{"formula": "1L-GaTe/ZrC(100)", "xc": "ML-r²SCAN+rVV10", "unrelaxed W_sep [J/m^2]": 0.44}
{"formula": "1L-MoS2/In(101)", "xc": "ML-r²SCAN+rVV10", "unrelaxed W_sep [J/m^2]": 0.46}
{"formula": "1L-HfSe2/ZrTe2", "xc": "ML-r²SCAN+rVV10", "unrelaxed W_sep [J/m^2]": 0.24}
{"formula": "1L-α-In2Se3 (tetrahedral In down)/VSe2", "xc": "ML-r²SCAN+rVV10", "unrelaxed W_sep [J/m^2]": 0.24}